Machine-learning estimates, not calculations

estimated r2SCAN predicts that C-site I with an adjacent C vacancy in charge state -1 in SiC (space group F-43m) (3C) has a migration energy of 5.03 eV.
ML-r2SCAN predicts that C(i) [+2] in Ga2O3 (β-phase) has a diffusion barrier of 1.32 eV.
estimated r2SCAN predicts that the Nb interstitial, q = +2 in bixbyite Y2O3 has a migration barrier of 2.19 eV.
ML-estimated HSE06 gives Al_i [-1] in monoclinic ZrO2 a migration barrier of 2.15 eV.
ML-estimated r2SCAN gives interstitial Hf atoms in the +2 charge state in rutile TiO2 a migration energy of 1.78 eV.
ML-estimated r2SCAN gives Mg_int in the +2 charge state in SnO (tetragonal) a rate-limiting migration barrier of 0.65 eV.
ML-predicted r2SCAN gives Br_int [+1] in LaAlO3 (rhombohedral) a long-range migration barrier of 1.56 eV.
surrogate HSE06 predicts that interstitially diffusing Te in the 0 charge state in MgO (space group Fm-3m) (rock-salt) has a hopping barrier for long-range diffusion of 0.93 eV.